Neural-network predictions for possibly hypothetical materials (not first-principles results).

Calculations on TiZn3 on Ga2AsSb(110) with ML-r²SCAN yield a specific interface energy γi of 0.64 J/m^2.

With ML-r²SCAN, we obtain for a PdSb/O-terminated diamond (001) stack a specific interface energy γi of -0.83 J/m^2.

With ML-r²SCAN, we obtain for a ZrSi2/GaN (10-10) stack a specific interface energy γi of 0.76 J/m^2.

Calculations on a Hf5Ge3/AlAs (110) stack with ML-r²SCAN yield a specific interface energy γi of 0.79 J/m^2.